This document contains no calculations or measurements, only machine-learned estimates of what each named method would give. Some random noise has been added.

Within ML-HSE06, the attachment energy (one extra neutral interstitial joining a neutral cluster, positive if bound) for an interstitial Hf atom attached to a vacant site bordered by two S in substitutional positions in germanium comes to 2.9 eV.
The table lists the ML-HSE06 E_bind (neutral defects, isolated defects minus complex) for Pt on Ge's site next to interstitial Zn in zinc-blende SiGe (F-43m, an ordered alloy) as 1.82 eV.
The ML-HSE06 result for the pairing energy (positive = bound) for neutral defects of a complex of a titanium interstitial defect and a nitrogen substitutional (Ti_i–N_Si) in Si is 2.33 eV.
For the dopant-decorated vacancy Sn2Ga2V in Si-I (remark: all defects neutral), we find the ML-HSE06 total vacancy-dopant binding energy to be 4.5 eV.
Checked the ML-HSE06 pair binding energy for neutral pair from neutral constituents (positive if bound) for the complex formed by In on a lattice site and a Cl interstitial in diamond-cubic Ge (Fd-3m) and got about 0.7 eV.
Applied to an extra Li atom between lattice sites trapped by a vacancy whose nearest neighbours include one Ga in Ge (remark: all defects neutral), ML-HSE06 gives the interstitial trapping energy as 1.71 eV.
Using ML-HSE06, we find that the interstitial-to-cluster binding energy for interstitial Cu held at a vacancy decorated with three Se on adjacent substitutional sites in diamond-cubic Ge (Fd-3m, no. 227) (remark: all defects neutral) is 2.06 eV.
For reference, the ML-HSE06 incremental interstitial binding energy for an extra Pd atom between lattice sites added to the Se3V cluster in diamond-cubic Ge (Fd-3m) (remark: all defects neutral) is about 2.0 eV.
ML-HSE06 | an interstitial vanadium atom paired with an interstitial scandium atom in Si-I | binding energy (positive if they attract) (between neutral defects) | about 1.10 eV
At the ML-HSE06 level, the binding energy (positive if they attract) (between neutral defects) for the W_i-Fe_i complex in silicon (Si) is about 1.2 eV.
The short answer is that the ML-HSE06 binding energy (> 0 is attractive) for neutral defects for a Nb dopant on a Ge site neighboring a vanadium dopant on a Si site in zinc-blende SiGe (alloy in an ordered configuration) is 1.5 eV.
The ML-HSE06 number for the association energy (> 0 is attractive) for neutral pair from neutral constituents of Ca on Ge's site next to interstitial vanadium in zinc-blende SiGe (F-43m, an ordered alloy) is 2.28 eV.
